Machine-learning estimates, not calculations

K(110) on ScPO4(100) (zircon structure) by surrogate r2SCAN+rVV10 (remark: this method failed a lab check: a work of adhesion's change between two substrates) => work of separation 0.7 J m⁻²
Pm-3m NdHg(111) on Fm-3m Rb2O(110) by surrogate r2SCAN+rVV10 (remark: this method failed a lab check: work of separation) => work of separation 1.2 J m⁻²